Rough figures, taken from calculations and perturbed at random

## monoclinic HfO2 (space group P21/c), Sr on Hf's site next to interstitial Li
approximate HSE06 results
remark: the host may rearrange around Sr_Hf–Li_i(+1)
transition level below conduction band (+1/-1): 4.63 eV

## 4H-SiC (space group P63mc), F on C's site next to a vacancy of Si
approximate HSE06 results
remark: v_Si can rearrange into a lower defect
binding energy (positive if they attract) (F_C(+1) + v_Si(-2) → F_C–v_Si(-1)): 4.72 eV